These calculated values have been blurred a little, so none is exact

Q: What does approximate HSE06 give for a Li_Ga-O_N pair in gallium mononitride (GaN)?
A: The binding energy (positive if they attract) (between neutral defects) is 4.12 eV.

Task: estimate the approximate HSE06 result for a Sn_Ga-Sn_In pair in indium gallium zinc oxide (InGaZnO4) (P2/m) (chemically ordered alloy).
Answer: binding energy (positive if they attract) (between neutral defects) -0.54 eV

Q: What does approximate HSE06 give for a Lu_Hf-S_O pair in monoclinic hafnium(IV) oxide (P21/c) (remark: a level of Lu_Hf–S_O may be missing)?
A: The binding energy (positive if they attract) (Lu_Hf(-1) + S_O(0) → Lu_Hf–S_O(-1)) is -0.07 eV.

Q: What does approximate HSE06 give for an Al_Zr-Ga_Hf pair in ordered Hf0.5Zr0.5O2 (Pc) (chemically ordered alloy) (remark: some electrons of Al_Zr–Ga_Hf(-4) may be the host's own; the host may rearrange around Al_Zr–Ga_Hf(-4); some electrons of Ga_Hf(-3) may be the host's own; the host may rearrange around Ga_Hf(-3))?
A: The binding energy (positive if they attract) (Fermi level at the conduction band's bottom) is -0.12 eV.

Task: estimate the approximate HSE06 result for an Al_Ga-C_O pair in beta-gallium sesquioxide (C2/m) (remark: Al_Ga–C_O(+2) has rearranged away from the named sites; the host may rearrange around Al_Ga–C_O(+2); the host may rearrange around C_O(+2)).
Answer: binding energy (positive if they attract) (Al_Ga(0) + C_O(+2) → Al_Ga–C_O(+2)) -0.34 eV

Task: estimate the approximate HSE06 result for a Zn_Ga-V_Sb pair in gallium(III) antimonide (GaSb) (remark: the host may rearrange around Zn_Ga–v_Sb(-2); v_Sb(-1) can rearrange into a lower defect; v_Sb can rearrange into a lower defect).
Answer: binding energy (positive if they attract) (Zn_Ga(-1) + v_Sb(-1) → Zn_Ga–v_Sb(-2)) 0.23 eV

Q: What does approximate HSE06 give for C on Si's site next to interstitial H in 3C-SiC (F-43m)?
A: The binding energy (positive if they attract) (between neutral defects) is 2.61 eV.

Q: What does approximate HSE06 give for a Ca_Al-V_Al pair in aluminium nitride (AlN) (remark: Ca_Al–v_Al(-4) may not be converged; Ca_Al–v_Al can rearrange into a lower defect; v_Al can rearrange into a lower defect)?
A: The binding energy (positive if they attract) (Ca_Al(-1) + v_Al(-3) → Ca_Al–v_Al(-4)) is -1.29 eV.

Q: What does approximate HSE06 give for Ti on Hf's site next to interstitial H in HfSiO4 (I41/amd)?
A: The binding energy (positive if they attract) (between neutral defects) is 2.97 eV.

Q: What does approximate HSE06 give for a C_Al-Si_Al pair in alpha-aluminum(III) oxide (R-3c)?
A: The binding energy (positive if they attract) (between neutral defects) is 3.54 eV.

Q: What does approximate HSE06 give for a Ge_Zr-Nb_Zr pair in monoclinic zirconium(IV) oxide (P21/c)?
A: The binding energy (positive if they attract) (Ge_Zr(-2) + Nb_Zr(0) → Ge_Zr–Nb_Zr(-2)) is -0.45 eV.

Q: What does approximate HSE06 give for N on S's site next to Ta on W's site in 2H-WS2 (P63/mmc)?
A: The binding energy (positive if they attract) (Fermi level at the valence band's top) is 0.32 eV.

Task: estimate the approximate HSE06 result for a N_P-Si_In pair in indium monophosphide (InP).
Answer: binding energy (positive if they attract) (N_P(0) + Si_In(+1) → N_P–Si_In(+1)) 0.26 eV

Task: estimate the approximate HSE06 result for Sb on Si's site next to Se on Si's site in diamond cubic Si (Fd-3m).
Answer: binding energy (positive if they attract) (Sb_Si(+1) + Se_Si(0) → Sb_Si–Se_Si(+1)) 1.11 eV

Q: What does approximate HSE06 give for a V_O-V_Si pair in alpha-quartz silicon(IV) oxide (remark: v_O–v_Si(-2) may not be converged; the host may rearrange around v_Si(-2))?
A: The binding energy (positive if they attract) (v_O(0) + v_Si(-2) → v_O–v_Si(-2)) is 5.59 eV.

Task: estimate the approximate HSE06 result for O on S's site next to a vacancy of Mo in 2H-MoS2 (P63/mmc).
Answer: binding energy (positive if they attract) (between neutral defects) 0.11 eV